Machine-learning estimates, not calculations

compound, symmetry, case, theory, remark, result
beta-Ga2O3, C2/m, complex of one Cl atom in place of a host O atom and a single Mo atom replacing Ga at nearest-neighbour separation, surrogate HSE06, shallow levels aren't counted, transition level below conduction band (+4/+3) 3.16 eV
α-quartz SiO2, P3221, Na_Si-Cu_i pair, surrogate HSE06, shallow levels aren't counted, distance of the 0/-1 level below the conduction band 5.05 eV
rhombohedral LaAlO3, R-3c, Fe on La's site next to Lu on Al's site, ML-predicted HSE06, shallow levels aren't counted, charge transition level (-2/-3) below the conduction band minimum 0.08 eV
rutile TiO2, -, Ga on Ti's site next to Re on Ti's site, ML-estimated HSE06, shallow levels aren't counted, ε(+2/+1) measured down from the conduction band edge 1.3 eV